Approximate values from a learned model for known or invented materials.

cubic BaO (100) grown on tetragonal MnO2 (110) by ML-r2SCAN+rVV10 with HSE06 band edges -> band offset VBM(BaO) − VBM(MnO2) 0.98 eV
B2 TlCl (110) on top of hexagonal ZnO (11-20) by ML-r2SCAN+rVV10 (remark: this method failed a lab check) -> work of separation per unit area 0.69 J/m^2
(105)-oriented Ba4KO5 surface (space group No. 71) by ML-r2SCAN meta-GGA -> γ_surf 0.39 J/m^2
Nb (110) on a C (111) (diamond type) substrate by ML-r2SCAN+rVV10 with HSE06 band edges -> E_c − E_F at the interface 4.03 eV
(011)-oriented IrRhBi2S2 surface (space group No. 4) by ML-RPBE -> H adsorption energy (RPBE) -0.40 eV
InPd3Pt4La2 (space group No. 115) by ML-r2SCAN meta-GGA -> unscreened plasma frequency 3.27 eV
Pd(001) on B-ended HfB2(0001) (aluminium diboride structure) by ML-r2SCAN+rVV10 (remark: this method failed a lab check) -> interface separation energy 4.83 J/m^2
Li2MgBr4 (space group Cmmm) by ML-r2SCAN meta-GGA (remark: without LO-TO splitting) -> top zone-centre optical mode 316 cm⁻¹
lead(II,IV) oxide (Pb3O4) (space group No. 135), V_Pb^{0}, Pb-rich by ML-r2SCAN meta-GGA -> defect formation energy 5.09 eV
Pd9Au2Hg2InSb2 (space group Amm2), (001) surface by ML-r2SCAN meta-GGA -> fluorine adsorption energy calculated with the r²SCAN functional 0.63 eV
CuSnF6 (space group No. 12) by ML-HSE06 hybrid DFT -> high-frequency dielectric constant 2.20
Yb10NbSn11 (space group I4/m) by ML-r2SCAN meta-GGA -> shear modulus 31.5 GPa